Estimated by a model fitted to DFT

With ML-HSE06 hybrid DFT, we obtain for N on S's site next to interstitial F in 2H-MoS2 in P63/mmc (remark: shallow levels aren't counted) a charge-state transition level (2−/−) referenced to the VBM of 0.71 eV.
With surrogate HSE06 hybrid DFT, we obtain for In$_\text{Hf}$-N$_\text{i}$ in monoclinic HfO$_{2}$ in P2$_{1}$/c, #14 (remark: shallow levels aren't counted) a charge-state transition level (+/2+) referenced to the VBM of 1.36 eV.
With ML-predicted HSE06 hybrid DFT, we obtain for Nb$_\text{Ga}$-Si$_\text{Ga}$ in wurtzite GaN (remark: shallow levels aren't counted) a charge-state transition level (+/2+) referenced to the VBM of 2.21 eV.
With ML-estimated HSE06 hybrid DFT, we obtain for Sc on Hf's site next to interstitial O in HfZrO4 in Pc (an ordered alloy) (remark: shallow levels aren't counted) a charge-state transition level (+/2+) referenced to the VBM of 0.62 eV.
With ML-HSE06 hybrid DFT, we obtain for Na$_\text{Mg}$-Mn$_\text{i}$ in B1 MgO (remark: shallow levels aren't counted) a charge-state transition level (0/+) referenced to the VBM of 3.6 eV.
With ML-estimated HSE06 hybrid DFT, we obtain for Lu on Al's site next to S on N's site in wurtzite AlN in P63mc (remark: shallow levels aren't counted) a charge-state transition level (0/+) referenced to the VBM of 5 eV.
Calculations on Si on Ga's site next to interstitial Cr in zinc-blende GaAs in F-43m with ML-estimated HSE06 hybrid DFT (remark: shallow levels aren't counted) yield a charge-state transition level (+/2+) referenced to the VBM of 0.55 eV.
With ML-HSE06 hybrid DFT, we obtain for In$_\text{C}$-V$_\text{Si}$ in 3C-SiC in F-43m, #216 (remark: shallow levels aren't counted) a charge-state transition level (0/+) referenced to the VBM of 1.19 eV.
With ML-predicted HSE06 hybrid DFT, we obtain for Au$_\text{Si}$-Co$_\text{i}$ in diamond cubic Si in Fd-3m, #227 (remark: shallow levels aren't counted) a charge-state transition level (−/0) referenced to the VBM of 0.76 eV.
Calculations on a substitutional F impurity at the O site neighboring vanadium in an interstitial position in α-Al$_{2}$O$_{3}$ in R-3c, #167 with ML-estimated HSE06 hybrid DFT (remark: shallow levels aren't counted) yield a charge-state transition level (+/2+) referenced to the VBM of 5.68 eV.
With ML-HSE06 hybrid DFT, we obtain for S$_\text{O}$-Cr$_\text{i}$ in cassiterite (SnO$_{2}$) (remark: shallow levels aren't counted) a charge-state transition level (3+/5+) referenced to the VBM of 0.62 eV.